| crystal | space group | functional | shear modulus [GPa] |
|---|---|---|---|
| La2Gd2Cu2TiO10 | Pc | ML-r²SCAN+U | 66 |
| TiScMgO6 | Cmcm | ML-r2SCAN | 58 |
| Au2Al2Sn | P63/mmc | ML-r2SCAN | 35 |
| YGeBO5 | P31 | ML-r2SCAN | 74 |